formula & space group & case & functional & remark & result \\
\hline
Ni3CoGe4 & Pm, no. 6 & - & ML-r2SCAN meta-GGA & - & hydrostatic bulk modulus 153 GPa \\
Ag2Ga5Mn & I4/mmm, no. 139 & - & ML-r2SCAN meta-GGA & - & daylight through a 10 nm film 13.7 % \\
Sr6CaHfB6O18 & R-3, no. 148 & silicon dopant on a boron site (SiB), at the defect's most favorable μ limit & ML-r2SCAN with HSE06 band edges & further charges may be stable & formation energy with Fermi level at valence band top (charge 0) 2.27 eV \\
SnLa3CaB2N4 & I-4m2, no. 119 & - & ML-r2SCAN+rVV10 & probably metallic, and in good metals electrons carry most of the heat & minimum lattice thermal conductivity 0.95 W/(m K) \\
Be6BaN8 & Imm2, no. 44 & 300 K & ML-r2SCAN meta-GGA & - & isochoric heat capacity 2.53 MJ/(m³ K) \\
AuCsAsSeS2 & C2/m, no. 12 & - & ML-r2SCAN+rVV10 & - & distance to the next conduction band 0.64 eV \\
Li2N2 & Immm, no. 71 & 300 K & ML-r2SCAN meta-GGA & - & tunnelling percent of conductivity 3.8 \\
LiTlFe2Cl8 & C2/m & - & ML-r2SCAN+U shifted to the HSE06 gap & - & onset of direct absorption at 1 per μm 3.36 eV \\
CoMgLa2O6 & R-3, no. 148 & - & ML-r2SCAN+U & - & hydrostatic bulk modulus 165 GPa \\
Rh4CuSr2As3 & P-4m2, no. 115 & - & ML-r2SCAN meta-GGA & - & magnetisation 0.034 T \\
Pd5ZnPt & C2/c & - & ML-r2SCAN meta-GGA & - & resistivity times mean free path 11.3 ×10⁻¹⁶ Ω m² \\
Sn4In3AgSr2 & P-4m2, no. 115 & - & ML-r2SCAN meta-GGA & - & elastic constant (C66) 7.7 GPa \\
Cr5O10S2 & P-1, no. 2 & - & ML-r2SCAN+U & - & universal anisotropy index 2.54 \\
Ac6LaScS12 & P-1 & - & ML-r2SCAN shifted to the HSE06 gap + SOC & - & onset of direct absorption at 1 per μm 3.29 eV \\
Ge38Br32Au4Si2 & P-1, no. 2 & - & ML-r2SCAN+rVV10 shifted to the HSE06 gap & - & refractive index at 589 nm 3.55 \\
HfCa6Te8 & Fm-3m, no. 225 & - & ML-r2SCAN+rVV10 and r2SCAN & - & hole polaron binding 33 meV \\